According to ML-r2SCAN, LaZn<sub>3</sub>In<sub>4</sub>H<sub>2</sub>Pd<sub>3</sub> (P1) has a CIE L* of 83.3.
According to ML-r²SCAN+rVV10, Rb<sub>3</sub>TlCl<sub>6</sub> (P-31c) (at 300 K) has a median mean free path (MFP) of heat-conducting phonons of 11.7 nm.
At the ML-r²SCAN with HSE06 band edges level, Pb on Bi's site in Bi4Ti3O12 (Pc) (in the growth that favours it most) (remark: further charges may be stable) shows an E<sub>f</sub>(q = 0, E<sub>F</sub> = E<sub>VBM</sub>) of 1.16 eV.
At the ML-r2SCAN level, Y<sub>3</sub>ZrGa<sub>5</sub>As<sub>2</sub>Pd<sub>8</sub> (P1) shows a DOS at the Fermi level of 0.421 per eV per atom.